Na7SrHf3F21 in Pc was studied in ML-r2SCAN, where its valence-band separation Ev1 − Ev2 equals 0.000 eV.
Mg5BiSb3RuF8 in Cmc21 was studied in ML-r2SCAN+rVV10, where its hole effective mass along [001] equals 5.3 mₑ.
Within ML-r2SCAN+rVV10, amorphous Nb83Hf17 oxide (remark: a learned potential made the glass) is found to have an average cation coordination number of 5.71.
the palladium indium fluoride Pd₃In₂F₈ in C2/m, No. 12 was studied in ML-r2SCAN+U+rVV10 and HSE06, where its sub-bandgap reflectance equals 0.089.
the Cs-Ti-Pb-Bi compound CsTi₃PbBi₃ in R-3m, No. 166 was studied in ML-r2SCAN+rVV10, where its AU equals 1.90.
the Ba-Ni-Sn compound Ba₅Ni₂Sn in I4/mcm, No. 140 was studied in ML-r2SCAN, where its elastic stiffness constant C66 equals 11.1 GPa.
Within ML-r2SCAN, Sr3LaGa4Mo4P2 in P-1 is found to have an absorption cross section per particle volume (C_abs/V) for a small sphere immersed in water, 700 to 1350 nm of 4.84 μm²/μm³.
RbTa₃O₆(SeO₃)₂ in P-3m1, No. 164 was studied in ML-r2SCAN shifted to the HSE06 gap, where its c-axis refractive index at 589 nm equals 1.93.
Va_Se in Cd₄Te₃Se in P-43m, No. 215 (in the growth that favours it most) was studied in ML-r2SCAN+rVV10 with HSE06 band edges (remark: further charges may be stable), where its formation energy at the VBM for charge state 0 equals 1.55 eV.
Within ML-r2SCAN, SrLa₇Al₄In₁₆Cu₁₂ in P4/nmm, No. 129 is found to have a Re(ε) at 633 nm of -3.9.
Within ML-r2SCAN+rVV10, the Rb-Ir-Au-Sn compound Rb₆IrAu₅Sn₄ in P2/m, No. 10 is found to have an energy gain of the FM state over the most stable alternative spin configuration of -4 meV per magnetic atom.
As on Ge's site in Ag2CdGeSe4 in I-42m was studied in ML-HSE06 (remark: further charges may be stable), where its donor ionization energy (+/0) equals 0.12 eV.
the Sc-Co-In compound Sc₄Co₃In₁₆ in P4/mmm, No. 123 was studied in ML-r2SCAN, where its magnitude of the spin polarization at the Fermi level equals 0.7 %.
Within ML-r2SCAN+SOC, RbBCl₄ in Cmcm, No. 63 is found to have a spin-splitting coefficient α for conduction electrons of 0.0000 eV Å.
Within ML-r2SCAN+rVV10, AgPbSbCl₆ in P-31c, No. 163 is found to have an atomisation energy per atom of 2.92 eV/atom.
double perovskite Ca₂MnWO₆ (at 300 K) was studied in ML-r2SCAN+U, where its constant-volume heat capacity equals 2.73 MJ/(m³ K).